Machine-learning estimates for real and hypothetical materials (not simulated directly):

Li₂PuVF₈ (No. 1), at 300 K by ML-r²SCAN+U → isotope-pure lattice thermal conductivity (LTC) 2.56 W/m-K
CaGaSc₂ (No. 63) by ML-r²SCAN → intrinsic resistivity at 300 K 94 μΩ·cm